Surrogate-model predictions

{"formula": "bixbyite Y2O3", "case": "sodium substituting for yttrium paired with a W_Y substitution", "xc": "ML-HSE06", "remark": "shallow levels aren't counted", "thermodynamic charge transition level (+2/+1) from the valence band [eV]": 0.29}
{"formula": "α-quartz SiO2", "sg": "P3221", "case": "nearest-neighbour configuration of the As_Si substitutional defect and Sb occupying one Si site", "xc": "estimated HSE06", "binding energy of the pair in charge state -2 [eV]": 0.2}
{"formula": "monoclinic HfO2", "sg": "P21/c", "case": "La_Hf-Ni_i complex", "xc": "estimated HSE06", "binding energy (positive if they attract) (between neutral defects) [eV]": 3.11}
{"formula": "wurtzite AlN", "case": "Li_Al-Cl_i complex", "xc": "ML-predicted HSE06", "Fermi-level-dependent binding energy at the conduction band's bottom [eV]": -0.26}
{"formula": "quartz-type GeO2", "case": "Be on Ge's site next to N on O's site", "xc": "surrogate HSE06", "remark": "shallow levels aren't counted", "energy of the +1/0 transition above the valence band top [eV]": 2.32}
{"formula": "silicon", "case": "Fe_i defect directly beside the Bi_Si substitutional defect", "xc": "estimated HSE06", "binding energy of the +2 complex [eV]": -0.37}
{"formula": "zircon-type HfSiO4", "case": "complex of substitutional Si on the Hf sublattice and W replacing a Hf atom", "xc": "ML-HSE06", "binding energy (positive if they attract) (Si_Hf(0) + W_Hf(+1) → Si_Hf–W_Hf(+1)) [eV]": 0.26}
{"formula": "bulk hexagonal BN", "case": "vacancy on the N sublattice and Ge substituting for B on neighbouring sites", "xc": "estimated HSE06", "remark": "shallow levels aren't counted", "0/-1 level relative to the VBM [eV]": 4.26}